Surrogate-model predictions

| compound | case | theory | binding energy of the -2 complex [eV] |
|---|---|---|---|
| ferroelectric orthorhombic HfO2 | single K interstitial immediately neighbouring the V_O defect | estimated HSE06 | 1.48 |